Surrogate-model predictions

{"formula": "orthorhombic HfSi₂ (001) on hexagonal Cr₂AlC (0001)", "xc": "estimated r2SCAN+rVV10", "interfacial work of separation [J/m²]": 4.53}
{"formula": "hexagonal AlB₂ (10-11) on NaCl-type ThGe (100)", "xc": "estimated r2SCAN+rVV10", "interfacial work of separation [J/m²]": 2.27}
{"formula": "α-Ti₃AlC₂ (0001) on fcc Cu (110)", "xc": "estimated r2SCAN+rVV10", "interfacial work of separation [J/m²]": 4.03}
{"formula": "cubic LuRh₂ (100) on cubic Xe (111)", "xc": "estimated r2SCAN+rVV10", "remark": "this method failed a lab check: work of separation", "interfacial work of separation [J/m²]": 0.27}
{"formula": "rhombohedral Zr₃O (11-23) on hexagonal Pm (0001)", "xc": "estimated r2SCAN+rVV10", "interfacial work of separation [J/m²]": 2.67}
{"formula": "wurtz-stannite Cu₂MgSiS₄ (010) on orthorhombic BaSiO₃ (001)", "xc": "estimated r2SCAN+rVV10", "interfacial work of separation [J/m²]": 0.42}
{"formula": "W (110) in contact with scheelite-type LiYF₄ (112)", "xc": "estimated r2SCAN+rVV10", "remark": "this method failed a lab check: a work of adhesion's change between two substrates", "interfacial work of separation [J/m²]": 0.63}
{"formula": "cubic HfB₁₂ (111) on hexagonal WN (0001)", "xc": "estimated r2SCAN+rVV10", "interfacial work of separation [J/m²]": 6.99}